formula  symmetry  method  predicted band gap [eV]
RbCrSe2  R-3m, no. 166  ML-r2SCANh  1.77
Ba3Zr9N14  Cmc2_1, no. 36  ML-r2SCAN meta-GGA  1.28